Properties predicted by machine learning for materials that may not exist (not simulated directly):

## amorphous Ta0.63Nb0.19B0.18 alloy
ML-r2SCAN meta-GGA results
remark: a learned potential made the glass; the modulus is about 15% above a fully relaxed glass's
Young modulus: 172 GPa

## amorphous Si58Zr42 oxynitride with 50% N
ML-r²SCAN+rVV10 results
remark: a learned potential made the glass
Young modulus: 144 GPa

## Ti alloyed with Co (T = 650 K)
ML-r2SCAN meta-GGA results
free energy of grain boundary segregation: -0.66 eV

## (101)-oriented HfPd2Au surface (I4/mmm, no. 139)
ML-r2SCAN meta-GGA results
E_vac − EF: 4.58 eV

## a-In0.85Zn0.1W0.05Ox
ML-r2SCAN meta-GGA results
remark: a learned potential made the glass
static dielectric constant: 16.9

## BaGa2Po3Te7Se3 (Pca21, no. 29)
ML-r²SCAN+rVV10 results
κL (avg., isotopically pure, 300 K, r2SCAN-BTE): 0.48 W m-1 K-1

## TiN(001) deposited on NaTaO3(001)
ML-r²SCAN+rVV10 results
remark: this method failed a lab check
ideal work of separation (W_sep): 1.22 J m⁻²

## (114)-oriented NiV8 surface (I4/mmm, no. 139)
ML-r2SCAN meta-GGA results
E_surf: 2.70 J m⁻²